Estimates, from a fitted model

# ML-estimated band gap [electronvolts]; ML-estimated bulk modulus [GPa]; ML-estimated average atomic volume [Å³]
Na2B10H10Se2N2O17 is 4.73 38.0 10.08
Cs1.95Rb0.05Re2S5 is 1.41 17.9 29.1
Dy2.7Sm0.3Al0.5SiS7 is 2.54 74 20.9
Ga0.02Fe1.98O3 is 2.20 213 10.10
BaGa2SnS6 is 2.88 38.1 24.4
Zn2SiSe2S2 is 3.21 51 22.0
Zn0.25Hg0.75Te is 0.19 43.1 32.2
Ru0.9Ta0.1O2 is 0.60 268 10.53
CaNb8Pt3O24 is 1.95 180 11.81
Cu1.96Zn0.99Ge0.28Si0.666Sn0.074Se4 is 1.71 70 21.5
Sc1.96Se2.9Ce0.1 is 1.31 61 23.6
BaLa0.95Nd0.05GaO4 is 5.00 110 15.39
Tl2Cu2SnO4 is 1.80 44.0 16.74
Ga0.1Sc0.9AgP2Se6 is 1.55 31.9 24.2
ScTa2H5O9 [No. 14] is 4.53 69 10.05
Ni0.04Hg0.96F2 is 4.14 91 14.15
Sm4Cr0.23Mo3.77O11 is 0.57 161 12.69
Cs1.4K0.6MoS4 is 2.33 14.6 31.5
Cs2W3Se6 [No. 14] is 0.73 26.2 27.9
Ba0.98Sr0.02O2 is 3.84 78 16.46
LiBi(SO4)2 is 4.21 48.7 12.79
Cd0.91Mg0.09Te is 1.69 41.1 33.3
K2NaSbW3O12 is 3.61 44.5 15.23
Bi4SnSe7 is 0.40 44.2 28.2
RbTb2AgS4 is 2.22 56 24.6
InAs2Se4Br is 1.70 23.3 26.6
Na3Sm0.03Bi0.97H8O7 is 3.83 30.3 10.37
BeCdSn2As4 is 0.76 65 24.6
CrTeBr [No. 59] is 0.98 17.7 26.7
Na0.7Li0.3BiW2O8 is 3.40 83 13.18
CaRu2O5.76S0.24 is 0.41 116 11.92
Sb2SnO4 is 2.63 44.9 16.56